formula & symmetry & method & remark & maximum local magnetic moment [Bohr magnetons] \\
\hline
Mn$_2$Fe$_2$Pt & Cmcm, orthorhombic & ML-r2SCAN & - & 3.74 \\
DyK$_3$Mn$_4$O$_{12}$ & Im$\bar{3}$, cubic & ML-r2SCAN & 4f moments left out & 2.53 \\